Surrogate-model predictions

According to ML-estimated HSE, the Y–vacancy complex (YIn–VAs) in CuAu-I ordered In0.5Ga0.5As (alloy with ordered site occupancy) has a pair binding energy (isolated defects minus complex) for EF at midgap of 0.24 eV.